# ML estimates for possibly hypothetical materials (not simulated directly)

formula	symmetry	theory	ρ(300 K) [μΩ·cm]
cubic BiPdTi	F-43m	ML-PBEsol + spin-orbit coupling	117
trigonal Mo2YN3	P-3m1	ML-PBEsol + spin-orbit coupling	87
Ba2AgZn5	Cmcm	ML-PBEsol + spin-orbit coupling	85
hexagonal Cu4Cd6Ho3La2	P6/mmm	ML-r²SCAN	58